Estimates for ideal, clean interfaces

cubic LiZn(111)/trigonal TiTe<sub>2</sub>(0001) was studied in ML-estimated r2SCAN+rVV10, where its work of separation equals 0.87 J/m².
Within ML-estimated r2SCAN+rVV10, P-6m2 MoP(0001) on Pm-3m Ni3Si(110) is found to have a work of separation of 4.75 J/m².
orthorhombic Cr<sub>3</sub>C<sub>2</sub>(001)/L10 NbIr(110) was studied in ML-estimated r2SCAN+rVV10, where its work of separation equals 5.74 J/m².
Pmmn CuTe(001) on Pnma ZrPtGe(001) was studied in ML-estimated r2SCAN+rVV10, where its work of separation equals 1.45 J/m².